Neural-network predictions for possibly hypothetical materials:

* KTa0.5Sb0.5O3/NaTa0.5Sb0.5O3 on K0.5Na0.5Nb0.5Sb0.5O3(001): an ML model of a dielectric-dependent hybrid+SOC (remark: this method failed a lab check) hole barrier from the first layer into the second 0.03 eV
* interface of BaSnO3 with CaHfO3 on a (001) CaHfO3 substrate: an ML model of a dielectric-dependent hybrid+SOC (remark: this method failed a lab check) hole barrier from the first layer into the second -0.35 eV
* interface of BaSnO3 with BaZr0.25Sn0.75O3 on a (001) PbHf0.25Sn0.75O3 substrate: an ML model of a dielectric-dependent hybrid+SOC (remark: this method failed a lab check) hole barrier from the first layer into the second -0.05 eV
* β-Al0.25In0.25Ga1.5O3/β-Al1.5Ga0.5O3 on β-AlGaO3(010): an ML model of a dielectric-dependent hybrid+SOC (remark: this method failed a lab check) hole barrier from the first layer into the second 0.21 eV
* interface of β-AlIn0.25Ga0.75O3 with β-AlGaO3 on a (010) β-Al0.25Ga1.75O3 substrate: an ML model of a dielectric-dependent hybrid+SOC (remark: this method failed a lab check) hole barrier from the first layer into the second -0.07 eV
* interface of β-Al0.75In0.5Ga0.75O3 with β-Al0.25Ga1.75O3 on a (001) β-Al1.25In0.25Ga0.5O3 substrate: an ML model of a dielectric-dependent hybrid+SOC (remark: this method failed a lab check) hole barrier from the first layer into the second 0.16 eV
* interface of KTa0.25Nb0.75O3 with KTa0.5Nb0.5O3 on a (001) SrTiO3 substrate: an ML model of a dielectric-dependent hybrid+SOC (remark: this method failed a lab check) hole barrier from the first layer into the second 0.05 eV
* β-AlIn0.25Ga0.75O3/β-AlGaO3 on β-Al0.5Ga1.5O3(−201): an ML model of a dielectric-dependent hybrid+SOC (remark: this method failed a lab check) hole barrier from the first layer into the second 0.20 eV
* β-AlGaO3/β-Al0.25In0.25Ga1.5O3 on β-Al0.5Ga1.5O3(001): an ML model of a dielectric-dependent hybrid+SOC (remark: this method failed a lab check) hole barrier from the first layer into the second -0.16 eV
* interface of β-Al1.5In0.5O3 with β-Ga2O3 on a (−201) β-AlGaO3 substrate: an ML model of a dielectric-dependent hybrid+SOC (remark: this method failed a lab check) hole barrier from the first layer into the second 0.02 eV
* interface of LaScO3 with BaTiO3 on a (001) La0.5Bi0.5LuO3 substrate: an ML model of a dielectric-dependent hybrid+SOC (remark: this method failed a lab check) hole barrier from the first layer into the second -0.37 eV
* interface of KTaO3 with NaNbO3 on a (001) LaAlO3 substrate: an ML model of a dielectric-dependent hybrid+SOC (remark: this method failed a lab check) hole barrier from the first layer into the second -0.02 eV